formula & symmetry & system & functional & remark & result \\
\hline
orthorhombic B4 Co2 Nb1 & Immm, no. 71 & - & ML-DFT-r2SCAN & - & root-mean-square Fermi velocity 4.57 ×10⁵ m/s \\
rhombohedral Br6 Np1 Tl1 & R3̄, no. 148 & - & ML-r2SCAN+rVV10 & - & density ρ 5.51 g/cm³ \\
tetragonal Ca4 Ge1 N7 Nb1 Zr1 & I4̄, no. 82 & - & ML-DFT-r2SCAN & - & refractive index anisotropy (Δn) 0.108 \\
Ca3SbI2Cl & Pm & - & ML-DFT-HSE06 & - & estimated direct band gap 2.12 eV \\
Ta2ScGa2Al3 & P-4m2 & - & ML-DFT-r2SCAN & - & formation energy with SOC -0.40 eV per atom \\
tetragonal Ni1 O5 Sr3 & P4/mmm, no. 123 & - & ML-DFT-r2SCAN & - & total DOS at the Fermi energy 0.389 per eV per atom \\
TeOF2 & P21 & O on F's site, in the growth that favours it most & ML-r2SCAN+rVV10 with HSE06 band edges & further charges may be stable & formation energy at the VBM for charge state -1 3.27 eV \\
trigonal Na1 Sc1 Te2 & P3̄m1, no. 164 & - & ML-DFT-HSE06 & - & estimated direct band gap 2.17 eV \\
N-terminated diamond(001)/Zr₃Ir interface & - & - & ML-r2SCAN with HSE06 band edges & this method failed a lab check & EF − Ev at the interface 1.70 eV \\
La8InAu2 & C2/m & - & ML-DFT-r2SCAN & - & maximum plasma energy ħω_p 2.50 eV \\
orthorhombic B4 Mo3 Ta3 & Amm2, no. 38 & - & ML-DFT-r2SCAN & - & θ_Debye 595 K \\
triclinic F8 Hg1 O2 V2 & P1̄, no. 2 & - & ML-r2SCAN+rVV10 and r2SCAN & - & electron Fröhlich coupling constant 12.4 \\